Machine-learning estimates for possibly hypothetical materials (not simulated directly)

[ML-r²SCAN] La12Co6In (space group Im-3): rms Fermi velocity = 2.13 ×10⁵ m/s
[ML-r²SCAN] Pt7RuFe2Nb4 (space group Fmm2, no. 42): rms Fermi velocity = 3.34 ×10⁵ m/s
[ML-r²SCAN] MoSn2Co8In3Mn8 (space group P-6m2, no. 187): rms Fermi velocity = 2.55 ×10⁵ m/s
[ML-r²SCAN] Mo4W2Nb2Ta (space group C2/m, no. 12): rms Fermi velocity = 8.0 ×10⁵ m/s
[ML-r2SCAN+rVV10] CsCuCrTeSe2 (space group P21/m): rms Fermi velocity = 3.95 ×10⁵ m/s
[ML-r²SCAN] Zr2Ni4GaAs (space group P-3m1): rms Fermi velocity = 3.48 ×10⁵ m/s
[ML-r²SCAN] ZnHfSrBa (space group Amm2, no. 38): rms Fermi velocity = 2.48 ×10⁵ m/s
[ML-r²SCAN] Y2Al3Ge2W4C4 (space group I4/mmm): rms Fermi velocity = 3.85 ×10⁵ m/s
[ML-r²SCAN] AuMg3La2Sb4 (space group Cc, no. 9): rms Fermi velocity = 4.16 ×10⁵ m/s
[ML-r²SCAN] Ir4Ca2GeSi3 (space group P-4m2, no. 115): rms Fermi velocity = 5.10 ×10⁵ m/s
[ML-r²SCAN] Au6Pd3Cu15Sc12La (space group P-1, no. 2): rms Fermi velocity = 3.24 ×10⁵ m/s
[ML-r²SCAN] KCoSiBRh (space group I4/mmm, no. 139): rms Fermi velocity = 3.94 ×10⁵ m/s
[ML-r²SCAN] Hf3Ga3Cu13Si2Rh3 (space group R-3m): rms Fermi velocity = 3.82 ×10⁵ m/s
[ML-r²SCAN] Ga2TlZr2 (space group P4/mbm, no. 127): rms Fermi velocity = 3.65 ×10⁵ m/s
[ML-r²SCAN] filled skutterudite Pt4BaGe12: rms Fermi velocity = 4.19 ×10⁵ m/s
[ML-r²SCAN] Au4La3Sr3 (space group Amm2, no. 38): rms Fermi velocity = 2.39 ×10⁵ m/s